Neural-network predictions for real and hypothetical materials (not first-principles results):

AlHf3N5 (C2/m), Al migration by the vacancy mechanism, charge: 3, path: the easiest by ML-HSE06 on a learned potential's paths => E_mig 2.32 eV
RaV2O6 (C222), Ra migration by the vacancy mechanism, charge: 2, path: the easiest by ML-r²SCAN on a learned potential's paths => E_mig 1.67 eV